Estimates from a network trained on simulations for known or invented materials.

ML-hybrid DFT (HSE06) gives monoclinic Sr₂CaSnS₄ [P2/m] an electronic permittivity of 5.63.
ML-hybrid DFT (HSE06) predicts that triclinic Cu₂ZnSiSeS₃ [P1] has an electronic permittivity of 6.22.
ML-DFT (r2SCAN) gives orthorhombic Cs₂Pt₃USe₆ [Fmmm] an electronic permittivity of 6.85.
ML-r²SCAN and r²SCAN+rVV10 gives monoclinic ordered BeZn₁.₅Cd₀.₅Te₂S [Cc] an electronic permittivity of 6.93.
ML-DFT (r2SCAN) predicts that tetragonal LiMgNbO₄ [P4₃22] has an electronic permittivity of 3.67.
ML-hybrid DFT (HSE06) gives cubic MgCa₃O₄ [P4̄3m] an electronic permittivity of 2.81.
ML-HSE06, on the structure from r²SCAN+U predicts that triclinic La₂Y₂Cu₂TiO₁₀ [P1̄] has an electronic permittivity of 4.64.
ML-DFT (r2SCAN) gives rhombohedral Al₄Si₃₂C₃₃ [R3̄] an electronic permittivity of 7.18.
ML-hybrid DFT (HSE06) predicts that cubic CaPSe [P2₁3] has an electronic permittivity of 6.25.
ML-hybrid DFT (HSE06) predicts that monoclinic HfPN₃ [C2/c] has an electronic permittivity of 5.83.
ML-r²SCAN+U and HSE06 gives orthorhombic NiIn₃O₆ [Ibca] an electronic permittivity of 4.83.
ML-DFT (r2SCAN) predicts that Sr3Bi2Ti3O12 [Ia-3d] has an electronic permittivity by r2SCAN of 4.25.